Predictions of a model fitted to DFT (not first-principles results):

Q: What does ML-HSE06 + spin-orbit coupling give for the junction between Ga0.875In0.125P and Al0.5Ga0.5As0.75Sb0.25 on a (001) GaAs substrate (remark: this method failed a lab check)?
A: The VBO (In0.125Ga0.875P relative to Al0.5Ga0.5As0.75Sb0.25) is -0.5 eV.

Q: What does ML-HSE06 + spin-orbit coupling give for GaP/Al0.0625Ga0.9375P on GaP(001) (remark: this method failed a lab check)?
A: The VBO (GaP relative to Al0.0625Ga0.9375P) is 0.0 eV.

Task: estimate the ML-HSE06 + spin-orbit coupling result for the junction between Ge0.1875Si0.8125 and Hg0.1875Cd0.5Mg0.3125Se on a (001) Si substrate (remark: this method failed a lab check).
Answer: VBO (Si0.8125Ge0.1875 relative to Hg0.1875Cd0.5Mg0.3125Se) 0.5 eV

Task: estimate the ML-HSE06 + spin-orbit coupling result for the junction between Al0.8125In0.1875Sb and Al0.125In0.875As on a (110) InP substrate (remark: this method failed a lab check).
Answer: VBO (In0.1875Al0.8125Sb relative to In0.875Al0.125As) 0.6 eV

Task: estimate the ML-HSE06 + spin-orbit coupling result for the junction between GaAs and Al0.875Ga0.125As0.1875P0.8125 on a (001) GaAs substrate (remark: this method failed a lab check).
Answer: VBO (GaAs relative to Al0.875Ga0.125As0.1875P0.8125) 0.8 eV

Q: What does ML-HSE06 + spin-orbit coupling give for the junction between In0.1875Ga0.8125As0.5625Sb0.4375 and Al0.625In0.375P on a (001) GaAs substrate (remark: this method failed a lab check)?
A: The VBO (In0.1875Ga0.8125As0.5625Sb0.4375 relative to In0.375Al0.625P) is 1.5 eV.

Q: What does ML-HSE06 + spin-orbit coupling give for the junction between Al0.625Ga0.375As0.3125P0.6875 and AlP on a (110) GaAs substrate (remark: this method failed a lab check)?
A: The VBO (Al0.625Ga0.375As0.3125P0.6875 relative to AlP) is 0.4 eV.

Task: estimate the ML-HSE06 + spin-orbit coupling result for the junction between Zn0.625Hg0.375Se and MgS on a (001) GaAs substrate (remark: this method failed a lab check).
Answer: VBO (Hg0.375Zn0.625Se relative to MgS) 1.9 eV